the junction between Hg<sub>x</sub>Mg<sub>1−x</sub>Te (x = 0.1875) and InSb (substrate: CdTe(110)) was studied in ML-HSE06 + spin-orbit coupling (remark: this method failed a lab check), where its conduction band offset E<sub>c</sub>(InSb) − E<sub>c</sub>(Hg<sub>0.1875</sub>Mg<sub>0.8125</sub>Te) equals -0.8 eV.

Ga<sub>3</sub>AgEu (Cmcm) was studied in ML-r2SCAN, where its modulus of elasticity in shear equals 36 GPa.

Fd-3m CoCr2O4(111) on P63mc GaN(10-10) was studied in ML-r²SCAN+rVV10 with HSE06 band edges, where its valence band offset E<sub>v</sub>(CoCr<sub>2</sub>O<sub>4</sub>) − E<sub>v</sub>(GaN) equals 0.2 eV.

amorphous Nb<sub>0.79</sub>Si<sub>0.21</sub>O<sub>x</sub> was studied in ML-r²SCAN with HSE06's shift (remark: a learned potential made the glass; this method failed a lab check), where its predicted optical band gap (Tauc) equals 4.3 eV.

Within ML-r2SCAN, the (110) surface plane of Ni<sub>15</sub>O<sub>16</sub> (C2/m) is found to have an electron work function of 5.0 eV.

monolayer WSSe (S side down) on RuAl(110) was studied in ML-r²SCAN+rVV10, where its unrelaxed separation energy per unit area equals 1.4 J m-2.

Within ML-r²SCAN+rVV10, the SiB<sub>3</sub>(010)/ZnO(10-10) interface (remark: this method failed a lab check) is found to have a work of separation W<sub>sep</sub> of 2.5 J m-2.

Mo<sub>8</sub>H<sub>34</sub>C<sub>26</sub>ClO<sub>6</sub>F (P2<sub>1</sub>) was studied in ML-r²SCAN+rVV10, where its conduction-band effective mass equals 15 mₑ.

Within ML-r²SCAN+rVV10, amorphous Se<sub>0.49</sub>S<sub>0.28</sub>Ge<sub>0.23</sub> (remark: a learned potential made the glass) is found to have a mass per unit volume of 3.6 g/cc.

The (0001) surface plane of Os<sub>3</sub>Ru<sub>2</sub>C (P-3m1) was studied in ML-r2SCAN, where its surface energy per unit area equals 2.8 J m-2.

Within ML-r²SCAN+rVV10, Tm<sub>2</sub>Bi<sub>4</sub>Se (I-42d) is found to have a formation energy per atom of -0.7 eV atom⁻¹.

CdMgF<sub>6</sub> (C2/c) was studied in ML-GW (G₀W₀@r²SCAN), where its predicted electronic band gap equals 5.0 eV.